Q: What does an ML model of a dielectric-dependent hybrid with spin–orbit coupling give for Y0.5Bi0.5ScO3/LaAl0.5Sc0.5O3 on Ba0.5Pb0.5TiO3(001) (remark: this method failed a lab check)?
A: The conduction-band offset (LaAl0.5Sc0.5O3 minus Y0.5Bi0.5ScO3) is 1.14 eV.

Task: estimate the ML model of a dielectric-dependent hybrid with spin–orbit coupling result for the interface of β-AlxIn1−xGaO3 (x = 0.75) with β-(AlxGa1−x)2O3 (x = 0.375) on β-Al0.75Ga1.25O3(010) (remark: this method failed a lab check).
Answer: conduction-band offset (β-Al0.75Ga1.25O3 minus β-Al0.75In0.25GaO3) 0.32 eV

Q: What does an ML model of a dielectric-dependent hybrid with spin–orbit coupling give for the interface of La0.5Bi0.5Ga0.75Sc0.25O3 with AgNbO3 on PrScO3(001) (remark: this method failed a lab check)?
A: The conduction-band offset (AgNbO3 minus La0.5Bi0.5Ga0.75Sc0.25O3) is -1.53 eV.

Q: What does an ML model of a dielectric-dependent hybrid with spin–orbit coupling give for the interface of β-(InxGa1−x)2O3 (x = 0.125) with β-Al0.25In0.5Ga1.25O3 on β-Al0.25Ga1.75O3(010) (remark: this method failed a lab check)?
A: The conduction-band offset (β-Al0.25In0.5Ga1.25O3 minus β-In0.25Ga1.75O3) is -0.09 eV.

Task: estimate the ML model of a dielectric-dependent hybrid with spin–orbit coupling result for the interface of SrZrxTi1−xO3 (x = 0.5) with LaScO3 on KNb0.25Sb0.75O3(001) (remark: this method failed a lab check).
Answer: conduction-band offset (LaScO3 minus SrZr0.5Ti0.5O3) 1.80 eV

Q: What does an ML model of a dielectric-dependent hybrid with spin–orbit coupling give for the interface of PbZrO3 with Ba0.5Sr0.5Hf0.75Ti0.25O3 on BaSn0.5Ti0.5O3(001) (remark: this method failed a lab check)?
A: The conduction-band offset (Ba0.5Sr0.5Hf0.75Ti0.25O3 minus PbZrO3) is 0.16 eV.

Task: estimate the ML model of a dielectric-dependent hybrid with spin–orbit coupling result for the interface of PbHfO3 with SrZrO3 on LaIn0.25Y0.75O3(001) (remark: this method failed a lab check).
Answer: conduction-band offset (SrZrO3 minus PbHfO3) 1.35 eV

Q: What does an ML model of a dielectric-dependent hybrid with spin–orbit coupling give for the interface of PbZrxTi1−xO3 (x = 0.75) with SrZrO3 on PbTiO3(001) (remark: this method failed a lab check)?
A: The conduction-band offset (SrZrO3 minus PbZr0.75Ti0.25O3) is 1.38 eV.